# ML estimates for known or invented materials

Within ML-DFT (r2SCAN), In3Ge2 (P4/nbm) is found to have a reflectivity at 450 nm of 78.6 %.

Sr3Cu7Ga2 (R-3m) was studied in ML-DFT (r2SCAN), where its optical absorption per unit volume of a small spherical particle in water between 700 and 1350 nm equals 4.18 μm²/μm³.